1. Bi6PoTe2 in P-3m1: ML-r²SCAN ΔE_f -0.12 eV/atom
2. CrTa2Rh2 in R-3m: ML-r²SCAN ΔE_f -0.27 eV/atom
3. cubic BaAg5Al2 in No. 225: ML-PBEsol ΔE_f -0.11 eV/atom
4. monoclinic Mg5(GeO3)4(OH)2·4H2O in No. 14: ML-r²SCAN+rVV10 ΔE_f -1.91 eV/atom
5. CaHfN2 in C2: ML-r²SCAN+rVV10 ΔE_f -1.84 eV/atom
6. V3WFe8Ga4 in Pm-3m: ML-r²SCAN ΔE_f -0.09 eV/atom
7. orthorhombic La2Y4Mg2Ga5Cu3Pt4 in No. 63: ML-r²SCAN ΔE_f -0.83 eV/atom
8. triclinic La2Ag2W2Se7O6 in No. 2: ML-r²SCAN+rVV10 ΔE_f -1.68 eV/atom
9. monoclinic Cs2Ni2O7 in No. 5: ML-r²SCAN+U ΔE_f -0.89 eV/atom
10. C2H3Cl3 in P21/c: ML-r²SCAN+rVV10 ΔE_f -0.28 eV/atom
11. rhombohedral ScZrSeS in No. 160: ML-PBEsol ΔE_f -1.62 eV/atom
12. orthorhombic BaRu6Fe12 in No. 38: ML-r²SCAN ΔE_f 0.13 eV/atom